Machine-learning estimates, not calculations

Crystal & Space group & Case & Functional & Result \\
\hline
ZB InP & - & Te–Ga defect pair (Te_P–Ga_P) & ML-predicted HSE06 & E_bind for (Ga_P–Te_P)[+1] from Ga_P[0] + Te_P[+1] (energy released on pairing) 0.2 eV \\
wurtzite AlN & P63mc & Se–Li defect pair (Se_N–Li_Al) & ML-predicted HSE06 & E_bind for neutral defects (energy released on pairing) 5.91 eV \\
ZrSiO4 & I41/amd & In on Zr's site next to interstitial N & ML-HSE06 & E_bind for (In_Zr–N_i)[+1] from In_Zr[-1] + N_i[+2] (energy released on pairing) 1.26 eV \\
quartz (O2Si) & P3221 & Te–Ca defect pair (Te_O–Ca_Si) & ML-HSE06 & E_bind for (Ca_Si–Te_O)[0] from Ca_Si[0] + Te_O[0] (energy released on pairing) 4.7 eV \\
zinc-blende GaAs & F-43m & C on Ga's site next to interstitial Li & ML-HSE06 & E_bind for neutral defects (energy released on pairing) 0.84 eV \\
ordered Hf0.5Zr0.5O2 & Pc & W–Cu defect pair (W_Hf–Cu_Zr), ordered alloy structure & ML-predicted HSE06 & E_bind for (Cu_Zr–W_Hf)[-5] from Cu_Zr[-3] + W_Hf[-2] (energy released on pairing) -0.38 eV \\
zinc-blende SZn & F-43m & O–Cu defect pair (O_i–Cu_i) & surrogate HSE06 & E_bind for Fermi level at the valence band maximum (energy released on pairing) 0.19 eV \\
alpha-GaN & - & C–Cl defect pair (C_i–Cl_N) & ML-predicted HSE06 & E_bind for (Cl_N–C_i)[+3] from Cl_N[+2] + C_i[+1] (energy released on pairing) -1.53 eV \\